Neither calculated nor measured, every value below is a machine-learned model's estimate of what the named method would find. Some random noise has been added.

Q: What is the ML-HSE06 pairing energy (positive = bound) for neutral defects for the Mn–Ge complex (Mn_{i}–Ge_{Ca}) in cubic calcium fluoride? A: about 2.49 eV.
The predicted binding energy (positive if they attract) (between neutral defects) for the P$_{Hf}$–Pt$_{i}$ complex in ordered Hf$_{0.5}$Zr$_{0.5}$O$_2$ (Pc, #7, ordered alloy structure), using ML-HSE06, is about 2.9 eV.
Entry for Zr on Al's site next to interstitial Ni in α-Al2O3 (R-3c): ML-HSE06 Eb (neutral pair from neutral constituents, positive means attraction) = 1.3 eV.
Our ML-HSE06 estimate of the complex binding energy (energy released on pairing) for neutral defects for the Naᵢ-Zr_Ca complex in CaF₂ (Fm3̄m) is 0.4 eV.
The binding energy (positive if they attract) (between neutral defects) that ML-HSE06 assigns to the Fe$_{i}$-Y$_{Ge}$ complex in zinc-blende Si$_{0.5}$Ge$_{0.5}$ (modeled as an ordered alloy) is 2.0 eV.
At the ML-HSE06 level, the total binding energy (neutral cluster relative to all its separate neutral parts, positive if bound) for a cluster of two Sb and two Se substituted next to a vacancy in silicon is 8.6 eV.
As for the Sn (100)/tetragonal zirconia-structured ZrO₂ (001) stack with 4.2e14 B atoms per square centimetre between the layers (remark: not checked against measurements), the work of separation after relaxation with ML-r2SCAN comes out at about 0.2 J/m2.
Property: impurity-modified work of separation; system: the TiN (001)-on-WSi₂ (001) interface carrying N at a dose of 4.9e14 cm^-2 (remark: not checked against measurements); ML-r2SCAN value: 1.1 J/m2.
For a vacant site bordered by two Se and one N in substitutional positions in diamond cubic Si (Fd3̄m), the total binding energy (energy released on assembling the neutral cluster from isolated neutral defects) expected from ML-HSE06 is 7.67 eV.
The segregation energy (minimum dopant energy over interface sites minus its energy within the semiconductor) obtained with ML-r2SCAN for the In/Ge (111) interface with substitutional Te (remark: an idealized interface) is -2.0 eV.
For the relaxed separation work for a layer of Ru (0001) on a substrate of C-terminated W₂C (110) with N at a coverage of 0.63 ML sandwiched between them (remark: not checked against measurements), the ML-r2SCAN value is 2.2 J/m2.
